Neural-network predictions for possibly hypothetical materials (not first-principles results)

Calculations on a (221) slab of TiNbRe2 in Fm-3m with ML-DFT-r2SCAN yield an E_vac − EF of 4.1 eV. Calculations on CaBa2Sb2 in P-3m1 with ML-DFT-HSE06 yield an estimated bandgap of 0.8 eV. Calculations on C13H9CoIO5 in C2/c with ML-r2SCAN+rVV10 yield an electron effective mass of 10 m0. With ML-DFT-HSE06, we obtain for C11H24FCuO2 in P-1 an estimated bandgap of 5.1 eV. Calculations on Ba0.5Pb0.5Hf0.75Sn0.25O3/SrTiO3 on SrZr0.75Hf0.25O3(001) with an ML model of a dielectric-dependent hybrid+SOC (remark: this method failed a lab check) yield an Ec(SrTiO3) - Ec(Ba0.5Pb0.5Hf0.75Sn0.25O3) of -1.2 eV. With ML-DFT-r2SCAN, we obtain for Sc2Co2In in Cmmm an estimated bandgap of 0.0 eV. With ML-DFT-r2SCAN, we obtain for a (101) slab of In24V7PO56 in Fmm2 (from the bulk band edges) an E_vac − E_VBM of 7.0 eV. With ML-r2SCAN with HSE06 band edges, we obtain for a Be-for-B substitution (Be_B) in SrB2S4 in P2_1/c (growth conditions giving the lowest defect formation energy) (remark: further charges may be stable) a defect formation energy with EF halfway between the VBM and CBM of -0.3 eV. With ML-DFT-HSE06, we obtain for the Se vacancy (V_Se) in Ca6SeS5 in C2/m (remark: further charges may be stable) a donor level (+/0) above Ev of 2.7 eV. Calculations on crystalline TaWN2 on amorphous Al2O3 with ML-DFT-r2SCAN (remark: a learned potential made the glass) yield an unrelaxed W_sep of 1.2 J m-2. With ML-DFT-r2SCAN, we obtain for the (001) surface of Ba3Fe2O7 in I4/mmm an E_vac − EF of 2.6 eV. With ML-r2SCAN+rVV10 with HSE06 band edges, we obtain for Bi(0001) on InTaO4(−111) (wolframite structure) an n-type barrier height of 2.0 eV.